Source of all values: a machine-learned model estimating the named method's output, not calculations or measurements. Some random noise has been added.

According to estimated HSE, the binding energy (neutral pair from neutral constituents, isolated defects minus complex) for Al on Si's site next to Sb on Si's site in diamond cubic Si (Fd-3m) equals 1.6 eV.
In this work, the stepwise interstitial binding energy for germanium containing the Zn interstitial attached to a vacancy decorated with four Bi on adjacent substitutional sites (remark: all defects neutral) at the estimated HSE level is about 1.2 eV.
Density functional theory with estimated HSE puts the binding energy (positive if they attract) (between neutral defects) for the H–Sb complex (H_i–Sb_Ge) in zinc blende SiGe (modeled as an ordered alloy) at 0.45 eV.
We consider the vacancy-dopant cluster SeB2V in Si, for which the estimated HSE overall cluster binding energy (all species neutral, positive when more stable than the fully separated parts) is 4.2 eV.
Here the association energy (positive = bound) for neutral pair from neutral constituents for a Zr interstitial defect paired with a substitutional As impurity at the Ge site (Zrᵢ–As_Ge) in zinc-blende Si₀.₅Ge₀.₅ (an ordered alloy) is given by estimated HSE as 0.5 eV.
The trap binding energy (last interstitial only, all species neutral, positive if trapped) for an interstitial N atom held at the vacancy-dopant cluster In4V in diamond cubic Si (No. 227), according to estimated HSE, is 1.94 eV.
Going by estimated HSE, the pairing energy for neutral defects (positive if bound) for a nearest-neighbor Cr<sub>i</sub>–C<sub>Si</sub> pair in diamond cubic Si should be about 0.5 eV.
Result for an interstitial N atom bound to a vacancy with two C on neighbouring lattice sites in diamond-cubic Ge (Fd-3m), estimated HSE level, interstitial trapping energy (energy before capture minus energy after, neutral charge states throughout): 4.0 eV.
In estimated HSE, the interstitial-to-cluster binding energy associated with the Pd_i defect bound to a monovacancy with four Sb substituted in its first shell in diamond cubic silicon (Fd-3m) (remark: all defects neutral) is 1.33 eV.
The vacancy-dopant cluster binding energy (amount by which the neutral cluster lies below all its isolated neutral parts) that estimated HSE assigns to the vacancy-centred Ge2PV cluster in diamond cubic Si (Fd-3m) is 2.6 eV.
Estimated HSE incremental interstitial binding energy for Mo at an interstitial site held at a vacancy decorated with one S on adjacent substitutional sites in Si (silicon) (remark: all defects neutral): about 2.9 eV.
Modelling Mg on Si's site next to Zr on Si's site in diamond cubic Si (Fd-3m) with estimated HSE, one finds that the association energy (neutral defects, positive means attraction) is about 1.7 eV.
Our estimated HSE estimate of the binding energy of the added interstitial for the complex formed when the W interstitial joins a monovacancy with two Te substituted in its first shell in Si (elemental silicon) (remark: all defects neutral) is 1.9 eV.
In this work, the total neutral-cluster binding energy for a dopant-vacancy complex of composition MgGa2V in diamond cubic Si (Fd-3m) at the estimated HSE level is 4.9 eV.
In estimated HSE, the cluster binding energy (isolated neutral vacancy and dopants minus the neutral cluster) associated with a vacancy whose nearest neighbours include one As and three S in Ge is 8.06 eV.
In estimated HSE, the binding energy (positive if they attract) (between neutral defects) associated with silicon-site selenium next to germanium-site scandium in zinc-blende Si₀.₅Ge₀.₅ (modeled as an ordered alloy) is 2.40 eV.
Q: What is the estimated HSE total neutral-cluster binding energy for the vacancy-centred N3AsV cluster in diamond cubic Si (Fd-3m)? A: about 9.59 eV.
